These calculated values have been blurred a little, so none is exact

When a substitutional Al impurity at the Ga site adjacent to a substitutional O impurity at the N site (Al(Ga)–O(N)) in gallium nitride is calculated with approximate HSE06, the complex binding energy (p-type limit, EF = Ev, > 0 is attractive) is 0.29 eV. When a substitutional Mg impurity at the Si site adjacent to a native C interstitial (Mg(Si)–C(i)) in 4H-silicon carbide is calculated with approximate HSE06 (remark: Mg_Si–C_i(+2) can rearrange into a lower defect; Mg_Si–C_i can rearrange into a lower defect), the (2+/+) defect level above the top of the valence band is 1.15 eV. We ran approximate HSE06 on a substitutional La impurity at the Hf site adjacent to a substitutional Lu impurity at the Hf site (La(Hf)–Lu(Hf)) in m-hafnium oxide (remark: the host may rearrange around La_Hf–Lu_Hf(+2); the host may rearrange around La_Hf(+1)) and found that its complex binding energy ((La(Hf)–Lu(Hf))²⁺ from La(Hf)⁺ + Lu(Hf)⁺, > 0 is attractive) is 1.39 eV. We ran approximate HSE06 on a substitutional Y impurity at the Hf site adjacent to a substitutional Y impurity at the Hf site (Y(Hf)–Y(Hf)) in HZO in Pc (ordered mixed crystal) (remark: the host may rearrange around Y_Hf–Y_Hf(+1); the host may rearrange around Y_Hf(+1)) and found that its complex binding energy ((Y(Hf)–Y(Hf))⁺ from Y(Hf)⁰ + Y(Hf)⁺, > 0 is attractive) is 0.86 eV. When a substitutional Ca impurity at the Al site adjacent to a substitutional Ca impurity at the Al site (Ca(Al)–Ca(Al)) in corundum (alumina) is calculated with approximate HSE06 (remark: the host may rearrange around Ca_Al–Ca_Al(+1)), the (+/0) defect level above the top of the valence band is 0.48 eV. We ran approximate HSE06 on P on Si's site next to P on Si's site in diamond cubic Si in Fd-3m and found that its complex binding energy (neutral pair from neutral constituents, > 0 is attractive) is 0.24 eV.